Surrogate-model predictions

According to ML-predicted HSE06, Fe on Si's site next to Mg on Si's site in α-quartz SiO2 has an energy gain upon Fe_Si(0) + Mg_Si(0) → Fe_Si–Mg_Si(0) of 1.96 eV.